Formula	Symmetry	Theory	Remark	Predicted energy gap [eV]
Si4SbAs2PBr2Cl2	P3, No. 143	ML-HSE06 with spin-orbit coupling	-	2.2
TiS	C222	ML-HSE06 hybrid DFT	-	0.0
N4C3	R-3m, No. 166	ML-evGW0	-	6.8
Na6YMg2F13	P21/c, No. 14	an ML model of an optimally tuned hybrid with spin-orbit coupling	-	11.3
AlNO2Cl4	Pnma, No. 62	ML-HSE06 hybrid DFT	-	3.8
CuZrSnTe4	Imma, No. 74	ML-HSE06 hybrid DFT	-	0.0
TlAg3HfSe4	P-43m, No. 215	ML-HSE06 hybrid DFT	-	2.4
Sb4H6Cl4P2Pt	P-1, No. 2	ML-HSE06 hybrid DFT	-	2.2
SrZnAlTaO6	R3	ML-HSE06 hybrid DFT	-	5.6
LiGdMnSe3	Cmcm	ML-HSE06 hybrid DFT	-	2.5
Cs2NaDy3Mo6O24	Imm2	ML-HSE06 hybrid DFT	4f levels left out	4.9
Hg4Y2Cu6O13	Fmmm, No. 69	ML-HSE06 hybrid DFT	-	2.2
Ca16HfTi8Ru7O48	Pmna	ML-HSE06 hybrid DFT	-	0.7
SrSm2O4	P3m1, No. 156	ML-HSE06 hybrid DFT	4f levels left out	4.9
RhNTe	Pbca, No. 61	ML-HSE06 hybrid DFT	-	1.1
Li2BiSbSeTe3	R3m, No. 160	ML-HSE06 hybrid DFT	-	1.1
(H3O)2BaZr2(SO4)6·2H2O	P1, No. 1	ML-HSE06 hybrid DFT	-	5.8
B16H18O4In2	P21/c, No. 14	ML-HSE06 hybrid DFT	-	4.5
Cs2GeS4	Pnma	ML-HSE06+D3	-	3.1
TeAsPPtF12	I4/mmm, No. 139	ML-HSE06 hybrid DFT	-	3.4
Sr2P3Si	R32, No. 155	ML-HSE06 hybrid DFT	-	0.5
Be2ZrTiO6	R-3, No. 148	ML-HSE06 hybrid DFT	-	4.6
Rb2Mo3O8(IO3)4	I4/mmm, No. 139	ML-HSE06 hybrid DFT	-	3.8
LiNO2·H2O	P21/c, No. 14	ML-HSE06 hybrid DFT	-	4.8
Mg4ScTl7Te16	P-4, No. 81	ML-HSE06 hybrid DFT	-	1.0
Mn3Cd5As4I4	P2/m, No. 10	ML-HSE06 hybrid DFT	-	1.5
Ti(TeO4)2	Pnnm, No. 58	ML-HSEsol	-	3.2
Na2CsWCl6	P-31c, No. 163	ML-HSE06 hybrid DFT	-	3.5
ZnSb3P6Pb2O26	P-1, No. 2	ML-HSE06 hybrid DFT	-	0.2
CdGa4Se7	C2/c, No. 15	ML-HSE06 hybrid DFT	-	1.9
LiSr4Tm3Se8	R-3m, No. 166	ML-HSE06 hybrid DFT	4f levels left out	0.0
Ba2Mg2O5	Pbam	ML-HSE06 hybrid DFT	-	3.5